Throughout this document, values are a machine-learned model's estimates of what the named functional would produce, not calculations or measurements. Some random noise has been added.

Estimated work of separation for a film of Sb(0001) on Fe2P-type Pd2Si(11-21) with 1.43 ML of S at the interface (remark: not checked against measurements) (estimated r2SCAN): 0.03 J/m2.
When a pair of adjacent defects in SiGe (F-43m) comprising one Ni atom in place of a host Si atom and the V_Si defect (remark: all defects neutral) is treated with estimated HSE06, the pairwise binding energy is 0.7 eV.
Note on an overlayer of Au(001) on polar orthorhombic hafnia-type ZrO2(210) with Si at an areal density of 6.0 nm^-2 at the buried interface (remark: not checked against measurements): relaxed work of separation with estimated r2SCAN is 1.0 J/m².
System: the first-neighbour pair formed by the S_As substitutional defect and a single Hf interstitial in BAs (F-43m); functional: estimated HSE06; neutral binding energy (referenced to the two isolated neutral defects, positive if pairing is favoured): 0.9 eV.
